Calculated results with some random noise added

Crystal, Symmetry, System, Theory, Remark, Result
BAs, F-43m, "Mg migration by the vacancy mechanism, zinc-blende, on B's site, paired with a vacancy of B, charge -4", approximate r2SCAN meta-GGA, "The guest and the vacancy have formal charges of one sign, so they may repel, and be kept together only by the definition; The r2SCAN search in 216 sites also met a path whose top is at only about 3.3 eV; The program warned of excitonic_instability at the lowest form or on the highest hop, so an electronic state may not be the lowest; At the highest saddle the closed shell isn't the lowest electronic state; In r2SCAN a state with 2 unpaired electrons is lower at the lowest form or the saddle, and no path was calculated in it", 3D migration barrier 3.89 eV
o-HfO2, Pca21, La-for-Hf substitution neighboring a N-for-O substitution (LaHf–NO), approximate HSE06 hybrid DFT, -, transition level ε(0/-2) measured from the VBM 2.42 eV
wurtzite GaN, P63mc, C-for-N substitution neighboring a Sc-for-Ga substitution (CN–ScGa), approximate HSE06 hybrid DFT, -, binding energy (isolated defects minus complex) for C_N′ + Sc_Ga^× ⇌ (C_N-Sc_Ga)′ -0.29 eV
beta-Ga2O3, -, S-for-O substitution neighboring the O self-interstitial (S_O–O_i), approximate HSE06 hybrid DFT, -, binding energy (isolated defects minus complex) for S_O^× + O_i^× ⇌ (S_O-O_i)^× 1.82 eV
c-Si, -, substitutional In neighboring substitutional Sn (InSi–SnSi), approximate HSE06 hybrid DFT, -, binding energy (isolated defects minus complex) for neutral pair from neutral constituents 0.07 eV
InGaZnO4, P2/m, "Sn-for-In substitution neighboring a H interstitial defect (Sn_In–H_i), alloy in an ordered configuration", approximate HSE06 hybrid DFT, -, binding energy (isolated defects minus complex) for neutral pair from neutral constituents -0.47 eV
wurtzite BeO, P63mc, missing O atom neighboring a H interstitial defect (v_O–H_i), approximate HSE06 hybrid DFT, -, binding energy (isolated defects minus complex) for neutral pair from neutral constituents 2.46 eV
ZnS, F-43m, "migration of the Si interstitial, zinc-blende, neutral", approximate HSE06 hybrid DFT, At the highest saddle the closed shell isn't the lowest electronic state, 3D migration barrier 0.57 eV
hexagonal La2O3, P-3m1, F on O's site next to Sr on La's site, approximate HSE06 hybrid DFT, the host may rearrange around Sr_La(+1), binding energy (isolated defects minus complex) for Fermi level at the host's own trapped hole's level 0 eV
HfZrO4, Pc, "missing O atom neighboring a missing Zr atom (VO–VZr), alloy in an ordered configuration", approximate HSE06 hybrid DFT, -, transition level ε(-3/-4) measured down from the CBM -0.32 eV
4H-SiC, P63mc, Mg on Si's site next to P on Si's site, approximate HSE06 hybrid DFT, -, binding energy (isolated defects minus complex) for Mg_Si^× + P_Si^• ⇌ (Mg_Si-P_Si)^• 0.87 eV
alpha-Ge, -, single vacancy neighboring a F interstitial defect (v_Ge–F_i), approximate HSE06 hybrid DFT, -, binding energy (isolated defects minus complex) for v_Ge′ + F_i^• ⇌ (v_Ge-F_i)^× 1.61 eV
MgO, Fm-3m, "migration of the Ga interstitial, rock-salt, +3 charge state", approximate HSE06 hybrid DFT, -, 3D migration barrier 0.73 eV
alpha-quartz SiO2, P3221, As-for-Si substitution neighboring a Mg-for-Si substitution (AsSi–MgSi), approximate HSE06 hybrid DFT, the host may rearrange around As_Si–Mg_Si(+1), transition level ε(+1/0) measured from the VBM 0.74 eV
2H-AlN, -, C-for-N substitution neighboring a Hf-for-Al substitution (CN–HfAl), approximate HSE06 hybrid DFT, -, binding energy (isolated defects minus complex) for C_N′ + Hf_Al^• ⇌ (C_N-Hf_Al)^× 0.53 eV
LiTaO3, R3c, "migration of the Zr interstitial, rhombohedral, +4 charge state", approximate HSE06 hybrid DFT, "The r2SCAN search in the smaller supercell gave a path whose top lies 0.2 eV above this path's highest saddle in that same cell; In r2SCAN the search met a form with two or more host atoms on other elements' sites, 1.7 eV under the path's top", 3D migration barrier 4.45 eV
cubic diamond (C), -, substitutional S neighboring substitutional Sn (SC–SnC), approximate HSE06 hybrid DFT, -, binding energy (isolated defects minus complex) for S_C^•• + Sn_C^× ⇌ (S_C-Sn_C)^•• -1.12 eV
2H-WS2, P63/mmc, C on S's site next to a vacancy of S, approximate HSE06 hybrid DFT, -, binding energy (isolated defects minus complex) for EF at the CBM 0.51 eV
zinc blende ZnTe, -, Al-for-Zn substitution neighboring a missing Zn atom (AlZn–VZn), approximate HSE06 hybrid DFT, -, binding energy (isolated defects minus complex) for EF at the VBM 0.14 eV
monoclinic ZrO2, P21/c, Sr on Zr's site next to Sr on Zr's site, approximate HSE06 hybrid DFT, -, binding energy (isolated defects minus complex) for Sr_Zr′′ + Sr_Zr′′ ⇌ (Sr_Zr-Sr_Zr)′′′′ -0.37 eV
rhombohedral perovskite LaAlO3, -, Ca-for-La substitution neighboring a Mg-for-Al substitution (CaLa–MgAl), approximate HSE06 hybrid DFT, the host may rearrange around Ca_La–Mg_Al(+1), binding energy (isolated defects minus complex) for Ca_La^× + Mg_Al^• ⇌ (Ca_La-Mg_Al)^• 0.32 eV
cubic Y2O3, -, Ca-for-Y substitution neighboring a Zr-for-Y substitution (CaY–ZrY), approximate HSE06 hybrid DFT, -, transition level ε(-1/-2) measured from the VBM 5.39 eV
α-Al2O3, R-3c, Ca-for-Al substitution neighboring a Cl-for-O substitution (CaAl–ClO), approximate HSE06 hybrid DFT, -, binding energy (isolated defects minus complex) for Ca_Al′ + Cl_O^• ⇌ (Ca_Al-Cl_O)^× 1.29 eV
SnO, P4/nmm, "Cr migration by the interstitial mechanism, tetragonal, charge +1, unpaired electrons: 3", approximate r2SCAN meta-GGA, "If the spin changes on the way, to 5 unpaired electrons, the barrier in r2SCAN could be as low as 1.24 eV; If the spin changes on the way, to 5 unpaired electrons, the barrier in HSE06 could be as low as 1.06 eV", migration energy barrier Em parallel to the (0 0 1) plane 1.68 eV
c-In2O3, -, Ge-for-In substitution neighboring a Mo-for-In substitution (GeIn–MoIn), approximate HSE06 hybrid DFT, -, binding energy (isolated defects minus complex) for Ge_In^• + Mo_In^••• ⇌ (Ge_In-Mo_In)^•••• -0.44 eV
2H-MoS2, P63/mmc, P on S's site next to a vacancy of S, approximate HSE06 hybrid DFT, -, binding energy (isolated defects minus complex) for EF at the VBM 0.37 eV
BN, F-43m, Si-for-B substitution neighboring a H interstitial defect (Si_B–H_i), approximate HSE06 hybrid DFT, -, transition level ε(+2/0) measured from the VBM 2.73 eV
SrTiO3, I4/mcm, "S migration by the vacancy mechanism, tetragonal, on O's site, paired with a vacancy of O, charge +2", approximate HSE06 hybrid DFT, -, 3D migration barrier 0.67 eV
Pt, Fm-3m, "Pt-vacancy-assisted migration of Pt-site Zr, fcc", approximate r2SCAN meta-GGA, -, 3D migration barrier 1.57 eV
zinc-blende GaAs, F-43m, As on Ga's site next to C on As's site, approximate HSE06 hybrid DFT, -, transition level ε(0/-1) measured from the VBM -0.04 eV
ZrSiO4, I41/amd, "migration of the F interstitial, zircon-type, -1 charge state", approximate r2SCAN meta-GGA, -, [0 0 1] migration barrier 0.32 eV
Cu2O, Pn-3m, "migration of the Au interstitial, cuprite, -1 charge state", approximate r2SCAN meta-GGA, "The lowest form's or the saddle's largest moves, in the smaller cell and then in HSE06, add up to over 0.8 Å, so HSE06's value is less sure", 3D migration barrier 0.77 eV